Crystal & Theory & Remark & Schottky barrier height for holes [eV] \\
\hline
TiAl(110) [P4/mmm]/MgF$_{2}$(110) [P4$_{2}$/mnm] Schottky contact & ML-r2SCAN+rVV10 with HSE06 band edges & this method failed a lab check & 7.30 \\
Pnma TiSi(001) on R-3m RbSmSe2(10-14) & ML-r2SCAN+rVV10 with HSE06 band edges & this method failed a lab check; 4f levels left out & 1.79 \\